These calculated values have been blurred a little, so none is exact

| crystal | space group | case | theory | remark | result |
|---|---|---|---|---|---|
| InGaZnO4 | P2/m | Si on Ga's site next to interstitial F, an ordered alloy | approximate HSE06 | Si_Ga–F_i(0) can rearrange into a lower defect; Si_Ga–F_i can rearrange into a lower defect; F_i can rearrange into a lower defect | binding energy (positive if they attract) (Si_Ga(+1) + F_i(-1) → Si_Ga–F_i(0)) 0.03 eV |
| 4H-silicon carbide | - | migration of the gallium interstitial, q = +3 | approximate r2SCAN | - | migration barrier (within the (0 0 1) plane) 1.86 eV |
| α-quartz silica | - | carbon-vacancy pair (C_{Si}–V_{O}) | approximate HSE06 | some electrons of C_Si–v_O(-3) may be the host's own; C_Si–v_O(-3) may not be converged; some electrons of C_Si(-2) may be the host's own; the host may rearrange around C_Si(-2) | binding energy (positive if they attract) (Fermi level at the conduction band's bottom) 1.69 eV |
| zincblende Si₀.₅Ge₀.₅ | #216 | carbon-hydrogen pair (C_{Si}–Hᵢ), long-range-ordered alloy | approximate HSE06 | C_Si–H_i(+1) can rearrange into a lower defect; C_Si–H_i can rearrange into a lower defect | transition level above valence band (+1/0) -0.07 eV |
| zinc-blende GaAs | F-43m | Cu on Ga's site next to Si on As's site | approximate HSE06 | Cu_Ga–Si_As can rearrange into a lower defect | binding energy (positive if they attract) (between neutral defects) -0.54 eV |
| sinoite (disilicon dinitride oxide) | - | fluorine-phosphorus pair (F_{O}–P_{Si}) | approximate HSE06 | - | transition level below conduction band (0/-2) 1.26 eV |
| 2H-aluminum nitride | - | boron-yttrium pair (B_{Al}–Y_{Al}) | approximate HSE06 | - | binding energy (positive if they attract) (between neutral defects) 0 eV |
| C-type yttrium oxide | - | germanium-oxygen pair (Ge_{Y}–Oᵢ) | approximate HSE06 | Ge_Y–O_i(-1) is lower with its parts further apart | transition level below conduction band (+1/-1) 3.89 eV |
| ZnS | F-43m | Ta migration by the interstitial mechanism, zinc-blende, charge +4, unpaired electrons: 1 | approximate HSE06 | In r2SCAN a form with the displaced host atom further from the guest, or the host further rearranged, lies up to 0.2 eV below the lowest compact form | migration barrier (in all three dimensions) 0.9 eV |
| α-Al2O3 | R-3c | Cl on O's site next to N on O's site | approximate HSE06 | Cl_O–N_O(+4) may not be converged; the host may rearrange around Cl_O–N_O(+4) | binding energy (positive if they attract) (Cl_O(+1) + N_O(+3) → Cl_O–N_O(+4)) -0.76 eV |
| alpha-quartz germanium dioxide | #152 | hafnium-phosphorus pair (Hf_{Ge}–P_{Ge}) | approximate HSE06 | the host may rearrange around Hf_Ge–P_Ge(-1) | transition level above valence band (+1/-1) 5.33 eV |
| HfO2 | Pca21 | N on O's site next to Y on Hf's site | approximate HSE06 | - | transition level above valence band (+2/+1) 1.98 eV |